Neural-network predictions for possibly hypothetical materials (not calculations):

Formula  Space group  Case  Functional  E_vac − E_VBM [eV]
Cs2Ti2O5  C2/m  (40-1) surface, from the bulk band edges  ML-DFT-r2SCAN  5.2